# Output of a DFT surrogate for known or invented materials (not simulated directly)

ML-HSEsol gives Hf5Zr10Ti3O36 in Pc a high-frequency dielectric constant ε<sub>∞</sub> of 4.68.

ML-r2SCAN gives a (11-20)-oriented surface of Zn<sub>3</sub>InGaO<sub>6</sub> in No. 160 (from the bulk band edges) an ionization potential (IP) of 6.08 eV.

ML-r2SCAN+rVV10 predicts that the LiTi<sub>2</sub>O<sub>4</sub>(OH) homobilayer (remark: this method failed a lab check) has an energy per unit area required to separate the layers of 0.483 J/m^2.

an ML model of a learned potential predicts that amorphous BAlLaO<sub>x</sub> (B:Al:La = 50:33:17) has a dens. of 3.40 g cm⁻³.

ML-r2SCAN with HSE06's shift predicts that amorphous Hf<sub>0.68</sub>Si<sub>0.15</sub>Zr<sub>0.1</sub>Al<sub>0.07</sub>O<sub>x</sub> (remark: a learned potential made the glass; this method failed a lab check) has a predicted Tauc gap of 5.53 eV.

an ML model of a learned potential predicts that amorphous silicon aluminum yttrium oxynitride (Si<sub>0.66</sub>Al<sub>0.28</sub>Y<sub>0.06</sub>O<sub>1.198</sub>N<sub>0.421</sub>) has a dens. of 2.81 g cm⁻³.

ML-PBEsol gives a (110)-oriented surface of LaNi in No. 63 a work function φ of 2.37 eV.

ML-r2SCAN+rVV10 gives Ba<sub>2</sub>In<sub>2</sub>Bi<sub>5</sub> in No. 123 a plasma energy of 4.80 eV.

ML-r2SCAN gives SeO3 in Pnna (at 300 K) a lattice thermal conductivity without isotope scattering of 4.9 W m⁻¹ K⁻¹.

an ML model of a dielectric-dependent hybrid+SOC predicts that β-In0.5Ga1.5O3/β-Al0.25Ga1.75O3 on β-Ga2O3(010) (remark: this method failed a lab check) has an E<sub>c</sub>(second layer) - E<sub>c</sub>(first layer) of 0.75 eV.

ML-r2SCAN+rVV10 gives amorphous BNH (atomic ratio B:N:H = 56:24:20, density 2.542 g/cm³) (remark: a learned potential made the glass) a ΔE<sub>f</sub> of -0.31 eV atom⁻¹.

ML-r2SCAN+rVV10 predicts that amorphous Ti<sub>0.41</sub>La<sub>0.26</sub>W<sub>0.17</sub>Nb<sub>0.16</sub>O<sub>x</sub> (remark: a learned potential made the glass) has a ΔE<sub>f</sub> of -3.17 eV atom⁻¹.

ML-r2SCAN, quasi-harmonic to first order gives ScTaGe in No. 63 a direction-averaged linear expansion coefficient α<sub>L</sub>(300 K) computed with the r2SCAN functional of 8.4 10⁻⁶/K.

ML-r2SCAN gives PdAgPt<sub>2</sub> in No. 225 a heat of formation of -0.02 eV atom⁻¹.

ML-r2SCAN+rVV10 gives 1L-PbI<sub>2</sub> in contact with Au(100) an energy per unit area to separate the interface into unrelaxed slabs of 0.44 J/m^2.

ML-r2SCAN predicts that BeSe<sub>2</sub>O<sub>5</sub> in No. 2 (temperature: 300 K) has a lattice thermal conductivity without isotope scattering of 2.62 W m⁻¹ K⁻¹.

an ML model of the study of adsorption in HSE06 (starting from r2SCAN+rVV10's structures) predicts that a (130)-oriented surface of Ti<sub>3</sub>PN in No. 63 has a HSE06-calculated hydrogen adsorption energy ΔE_H of -1.34 eV.

ML-r2SCAN+rVV10 with HSE06 band edges predicts that a native selenium interstitial (Se<sub>i</sub>) in Mg<sub>2</sub>BaSe<sub>3</sub> in No. 9 (remark: further charges may be stable) has a (0/-) acceptor level above the valence band of 2.21 eV.

ML-r2SCAN predicts that MgSe in No. 63 has a bulk elastic modulus of 49.3 GPa.

ML-r2SCAN predicts that Ca<sub>5</sub>Sn<sub>2</sub>As in No. 140 has a room-temperature resistivity of 99 micro-ohm cm.

ML-DD-r2SCANH with spin-orbit coupling predicts that Sb<sub>2</sub>Te<sub>2</sub>S in No. 62 has a predicted band gap of 0.45 eV.

ML-r2SCAN gives the Pt<sub>3</sub>Ag/SiO<sub>2</sub> interface (remark: a learned potential made the glass) a work per unit area to separate the interface without relaxation of 0.41 J/m^2.

ML-DD-RSH-CAM predicts that a nitrogen vacancy (V<sub>N</sub>) in BH<sub>4</sub>CN<sub>12</sub> in No. 14 (remark: further charges may be stable) has a (+/0) donor level above the valence band of 3.56 eV.

ML-r2SCAN with HSE06's shift gives amorphous Si<sub>0.62</sub>Hf<sub>0.26</sub>Bi<sub>0.12</sub>O<sub>x</sub> (remark: a learned potential made the glass; this method failed a lab check) a predicted Tauc gap of 5.10 eV.